# Learned estimates of DFT results (not calculations)

ML-r2SCAN with hybrid band edges run on a-Al0.8Sr0.2O1.02N0.25 deposited on 4H-SiC (remark: a learned potential made the glass; this method failed a lab check) finished: conduction band offset of Al0.8Sr0.2O1.02N0.25 with respect to 4H-SiC = 0.64 eV
ML-r2SCAN run on a-Al2O3–crystalline WZr interface (remark: a learned potential made the glass; this method failed a lab check) finished: metal gate effective work function = 3.77 eV